# Values estimated by a neural network

Q: What does ML-r2SCAN with HSE06 band edges give for TiB on top of ZnO (000-1) (remark: this method failed a lab check)?
A: The Φ_Bn is -0.09 eV.

Task: estimate the ML-r2SCAN with HSE06 band edges result for RhTe on top of BAs (110) (remark: this method failed a lab check).
Answer: Φ_Bn 1.50 eV

Q: What does ML-r2SCAN with HSE06 band edges give for Pt3Zn on top of InAs (001) (remark: this method failed a lab check)?
A: The Φ_Bn is -0.29 eV.

Task: estimate the ML-r2SCAN with HSE06 band edges result for Ta5Si3 on top of diamond (001) (remark: this method failed a lab check).
Answer: Φ_Bn 4.17 eV

Q: What does ML-r2SCAN with HSE06 band edges give for YIr2 on AlGaN2(000-1) (remark: this method failed a lab check)?
A: The Φ_Bn is 1.16 eV.

Task: estimate the ML-r2SCAN with HSE06 band edges result for PdZn on SiGe(110) (remark: this method failed a lab check).
Answer: Φ_Bn 0.71 eV

Task: estimate the ML-r2SCAN with HSE06 band edges result for MoNi4 on top of 6H-SiC (0001) (remark: this method failed a lab check).
Answer: Φ_Bn 1.31 eV

Q: What does ML-r2SCAN with HSE06 band edges give for NbRh3 on top of 4H-SiC (0001) (remark: this method failed a lab check)?
A: The Φ_Bn is 1.75 eV.